Note: every value here is a machine-learned estimate of the named method's result; none was calculated or measured. Some random noise has been added.

The table lists the estimated r2SCAN+rVV10 relaxed work of separation (cost per unit area of detaching the film, with the impurity on the more favourable face) for the Ru(0001)/O-ended delafossite-type PdCoO2(0001) interface with B impurities at 6.3e14 cm⁻² (remark: this method has passed no lab check, and failed one on pairs that react) as 4.07 J/m².
Turning to the NiAl(110)-on-B-ended ZrB2(0001) (aluminium diboride structure) interface carrying N at a coverage of 0.56 ML (remark: not checked against measurements), the estimated r2SCAN impurity-modified work of separation amounts to 1.3 J/m2.
With the estimated r2SCAN functional, the relaxed film-substrate work of separation for the Ag(111)/Ti-ended Ti2AlC(0001) (211 MAX structure) interface after the addition of S at a coverage of 0.67 ML (remark: not checked against measurements) works out to 0.86 J/m2.
For the relaxed film-substrate work of separation of Cd(0001) on V-ended SrVO3(001) (cubic perovskite structure) with 13.0 C atoms per square nanometre trapped beneath the film (remark: this method has passed no lab check, and failed one on pairs that react), estimated r2SCAN+rVV10 yields 0.42 J/m².
For Cu(111) on tugarinovite-type MoO2(-101) with 0.13 ML of B trapped beneath the film (remark: this method has passed no lab check, and failed one on pairs that react), the impurity-modified work of separation at the estimated r2SCAN+rVV10 level of theory is 2.0 J/m2.
Result for the Au(111)-on-FeB-type TiSi(001) interface carrying an amount of B equivalent to 0.43 ML (remark: this method has passed no lab check, and failed one on pairs that react), estimated r2SCAN+rVV10 level, interfacial work of separation (both surfaces relaxed, impurity retained by the one that binds it more strongly): 2.0 J/m2.
With the estimated r2SCAN+rVV10 functional, the film-substrate work of separation (including relaxation, with the impurity remaining on the surface where it is more stable) for the Cu(111)/Sc-ended aluminium diboride-type ScB2(0001) boundary decorated with an amount of O equivalent to 1/4 ML (remark: this method has passed no lab check, and failed one on pairs that react) works out to about 1.68 J/m2.
At the estimated r2SCAN level, the impurity-modified work of separation for Nb(110) on fluorite-type CaF2(111) with S at 0.38 monolayer coverage trapped beneath the film (remark: not checked against measurements) is 0.20 J/m².
Result for Cu(001) deposited over B at a dose of 1.0e15 cm^-2 on TiSi-ended Mn5Si3-type Ti5Si3(0001) (remark: not checked against measurements), estimated r2SCAN level, relaxed work of adhesion: 2.61 J/m².
